Estimates, from a fitted model

Columns: ML-estimated refractive index; ML-estimated static dielectric constant; ML-estimated energy gap [eV]; ML-estimated rigidity [gigapascals]; ML-estimated volume per atom [Å³/atom]
CuH2Cl2O7 (#15): 1.7, 5.3, 3.25, 12, 12.2
Ca2MnF6: 1.4, 8.0, 7.38, 36, 13.3
CuH4Pb2Br2O4 (#99): 2.0, 11.0, 2.47, 13, 15.5
H8SeN2F6: 1.5, 4.62, 4.63, 7.0, 9.6
K2NaTi0.95Si0.05F6: 1.4, 6.9, 3.07, 23, 14.8
Zr0.96Y0.04O1.985 (P21/c): 2.2, 21.6, 5.45, 90, 11.7
Hg3AsSe4Cl: 2.9, 22.1, 2.15, 13, 26
DyTlH4 (#88): 2.6, 17.7, 2.41, 23, 13.0
(NH4)2ZrCl6: 1.7, 6.1, 4.61, 7.4, 15.2
SiAg2F6: 1.5, 6.8, 5.12, 11, 13.1
Sb0.72Bi0.28SI: 3.3, 53, 1.70, 12, 30
KFe2AgN2: 3.0, 13.8, 0.91, 37, 16.0
YPPb4O8: 2.2, 29.2, 3.20, 25, 16.6
Cs2MoBr6: 2.0, 6.9, 1.47, 6.3, 34
ZnP2O4: 1.7, 7.0, 5.31, 23, 13.3
LiGaC2N2: 1.8, 6.6, 3.94, 18, 14.2
Er2Te0.4S0.6O2: 2.4, 16.4, 2.91, 53, 17.2
KO8TbW2: 2.0, 12.3, 4.27, 39, 13.3
RbAg(CN)2: 1.5, 4.68, 4.36, 6.3, 25
Ba2ScGaSe2O11: 1.8, 10.9, 4.38, 35, 14.4
YPSe4: 2.6, 10.4, 1.94, 16, 26
Na2Mg2(SO4)3: 1.5, 6.6, 7.86, 36, 11.6
GeSeO4: 1.8, 7.9, 4.91, 26, 13.6
Rb2Ni2(SO4)3 langbeinite: 1.6, 6.0, 4.23, 31, 13.3
TlCoF3: 1.8, 11.1, 3.98, 35, 14.2
Ta0.62Nb0.38BO4: 2.2, 15.5, 4.50, 150, 8.9
Cu5F17K7: 1.5, 7.3, 3.06, 23, 14.3
SnAs2O6F2: 1.6, 7.2, 4.41, 26, 13.9
RePbO3: 3.0, 63, 0.44, 77, 12.8
Ba5Hf2BrF17: 1.6, 10.0, 7.28, 25, 16.6
LiBrO3: 1.7, 6.6, 5.66, 19, 13.3
Sc0.99Y0.01PO4: 1.8, 10.2, 7.05, 80, 10.6